## monolayer MoSi2N4 contacted by TiN (100)
ML-r2SCAN+rVV10 results
Wad (unrelaxed): 0.5 J m⁻²

## monolayer WSe2 contacted by TaS2
ML-r2SCAN+rVV10 results
Wad (unrelaxed): 0.4 J m⁻²

## monolayer ZrSe2 contacted by TiN (100)
ML-r2SCAN+rVV10 results
Wad (unrelaxed): 1.0 J m⁻²

## monolayer WSSe (Se side down) on TiTe2
ML-r2SCAN+rVV10 results
Wad (unrelaxed): 0.3 J m⁻²